1. β-Ga₂O₃/β-Al₀.₅In₀.₅GaO₃ heterojunction, (001) orientation, at the in-plane lattice constant of β-Al₁.₅In₀.₅O₃: an ML model of a dielectric-dependent hybrid+SOC (remark: this method failed a lab check) hole barrier from the first layer into the second -0.2 eV
2. amorphous Si56P44 oxynitride with 54% N: ML-r2SCAN (remark: a learned potential made the glass) static dielectric constant 6.5
3. Ca4MoN4 [P-1]: ML-r2SCAN mean electron effective mass 1.5 electron masses
4. In₀.₉₃₇₅Ga₀.₀₆₂₅As₀.₅₆₂₅P₀.₄₃₇₅/InAlAs (In fraction 0.8125) heterojunction, (001) orientation, at the in-plane lattice constant of InP: ML-HSE06+SOC (remark: this method failed a lab check) hole barrier from the first layer into the second -0.1 eV
5. amorphous Al51Lu41W8 oxide: ML-r2SCAN+rVV10 (remark: a learned potential made the glass) Young's modulus 118 GPa
6. Ir₂Ni₂Zn [P3̄m1, No. 164]: ML-r2SCAN shear modulus 104 GPa
7. SnGeO4 [Cmmm], interstitial B: an ML model of the study of a defect (r2SCAN, against HSE06's band edges) (remark: further charges may be stable) defect's formation energy in mid-gap, under the growth that favours it -0.6 eV
8. CaZnGe₂O₆(110) surface [C2/c, No. 15], from the bulk band edges: ML-r2SCAN ionization potential 7.7 eV
9. SmNbS2 [P4/mmm]: ML-r2SCAN+rVV10 (remark: 4f levels left out) estimated band gap 0.0 eV
10. ZnH2C4O4 [C2/c], (011) surface: ML-r2SCAN ionization potential 7.1 eV
11. a-HfO₂–largely disordered Ca₃Cr interface: ML-r2SCAN (remark: a learned potential made the glass; this method failed a lab check) effective work function 3.3 eV
12. interface between molybdenum(110) and potassium tantalate (110) (cubic perovskite type): ML-r2SCAN+rVV10 (remark: this method failed a lab check) work of separation 1.7 J/m²
13. BaZnAlGe₂ [I4̄m2, No. 119]: ML-r2SCAN plasma frequency 4.4 eV
14. tilasite (CaMg(AsO₄)F), (100)-oriented surface: ML-r2SCAN ionization potential 7.4 eV
15. Ba₂Sr₂GeTe₂ [I4̄, No. 82]: ML-r2SCAN+rVV10 hole mass 1.0 m_e
16. Sn4Sb3O14 [Cmmm], (100) surface: ML-RPBE adsorption energy of O by RPBE 2.7 eV
17. C₁₀Cl₁₀F₃NO₇ [C2, No. 5]: ML-r2SCAN+rVV10 mean electron effective mass 11 electron masses
18. barium molybdate (001)/barium fluoride (111) interface: ML-r2SCAN+rVV10 (remark: this method failed a lab check) work of separation 0.7 J/m²
19. ZrAl₅ [P6₃22, No. 182], Al vacancy hopping, path: the easiest: ML-r2SCAN on a learned potential's paths migration barrier 0.5 eV
20. MgSe [Fm3̄m, No. 225]: ML-r2SCAN mean linear thermal expansion at 300 K 17 ppm/K
21. GaSiSe [R-3m], (0001) surface: ML-r2SCAN+D4 surface energy 0.1 J/m²
22. AlGaP (Al fraction 0.125)/AlAsP (P fraction 0.75) heterojunction, (001) orientation, at the in-plane lattice constant of GaAs₀.₄₃₇₅P₀.₅₆₂₅: ML-HSE06+SOC (remark: this method failed a lab check) hole barrier from the first layer into the second 0.4 eV
23. Pbcn CaB2O4(001) on P3121 Te(10-10): ML-r2SCAN+rVV10 (remark: this method failed a lab check) work of separation 0.3 J/m²
24. ScZr₂N₃ [I4/mmm, No. 139]: ML-r2SCAN resistivity at 300 K 16 μΩ cm